Source of all values: a machine-learned model estimating the named method's output, not calculations or measurements. Some random noise has been added.

The predicted dopant segregation energy for the B interstitial at the buried interface of Pd-covered Si(110) (remark: an idealized interface), using surrogate r²SCAN, is -2.8 eV.
Within the surrogate r²SCAN approximation, the interface segregation energy for the Ta/SiGe(110) interface with a single Al atom replacing Si (remark: an idealized interface) takes the value about -1.04 eV.
In surrogate r²SCAN, the segregation energy per atom (most stable interface position minus a position inside the semiconductor) associated with a single Fe interstitial placed at the Cr (bcc)-on-Si(111) interface (remark: an idealized interface) is -3.4 eV.
The surrogate r²SCAN functional places the interfacial dopant segregation energy for the Zr<sub>0.7</sub>La<sub>0.3</sub>O<sub>1.85</sub>/Si(001) interface with an extra vanadium atom between lattice sites (remark: an idealized interface; a learned potential made the glass) at -0.3 eV.
Surrogate r²SCAN bulk-to-interface transfer energy (dopant energy at the best interface site minus that in the semiconductor) for Nb at an interstitial site at the junction of Lu and SiGe(001) (remark: an idealized interface): -1.2 eV.
For In substituting for Si located at the SiGe(110)/Na boundary (remark: an idealized interface), the interfacial dopant segregation energy expected from surrogate r²SCAN is -0.9 eV.
At the surrogate r²SCAN level, the dopant segregation energy (best interface site relative to the semiconductor interior, negative if the interface is preferred) for substitutional C on the Si site at an interface site in the PtIn<sub>2</sub>/Si(001) stack (remark: an idealized interface) is 0.0 eV.
Surrogate r²SCAN | Te substituting for Si at the interface of Zr<sub>2</sub>Si (relaxed from COD 2310931) on Si(111) (remark: an idealized interface) | interface segregation energy (referenced to the dopant inside the semiconductor, negative if the best interface site attracts it) | -1.84 eV
Based on surrogate r²SCAN, the best-site segregation energy for the S interstitial at the interface between In<sub>0.8</sub>Nb<sub>0.2</sub>O<sub>1.7</sub> and Si(001) (remark: an idealized interface; a learned potential made the glass) is estimated at -3.44 eV.
Within surrogate r²SCAN, the interfacial dopant segregation energy for a single Al atom replacing Si at the V<sub>3</sub>Ir (relaxed from COD 1523683)/Si(001) interface (remark: an idealized interface) comes to about -1.2 eV.
The predicted segregation energy (energy change on moving the dopant from inside the semiconductor to its most stable interface site) for an interstitial Ru atom at an interface site in the La<sub>0.6</sub>Al<sub>0.4</sub>O<sub>1.5</sub>/Ge(001) stack (remark: an idealized interface; a learned potential made the glass), using surrogate r²SCAN, is -0.3 eV.
Note on the Zn-on-Si substitution at the buried interface of Mo<sub>3</sub>Ge-covered SiGe(110) (remark: an idealized interface): interfacial segregation energy with surrogate r²SCAN is about -1.30 eV.
For the segregation energy for the Zn interstitial placed at the Pt<sub>3</sub>Si (cementite type)-on-SiGe(110) interface (remark: an idealized interface), the surrogate r²SCAN value is -3.2 eV.
Evaluating the dopant segregation energy (best interface site relative to the semiconductor interior, negative if the interface is preferred) for the Mg-on-Si substitution at the interface between Pb and Si(001) (remark: an idealized interface) with surrogate r²SCAN gives -2.3 eV.
Property: segregation energy (final minus initial energy as the dopant leaves the semiconductor interior for the best interface site); system: the Pt<sub>2</sub>Si/SiGe(001) heterointerface hosting a substitutional Sb atom (remark: an idealized interface); surrogate r²SCAN value: 0.01 eV.
Question: For a single B interstitial at the interface between Pb (fcc) and Si(111) (remark: an idealized interface), what is the segregation energy in surrogate r²SCAN? Answer: -1.70 eV.
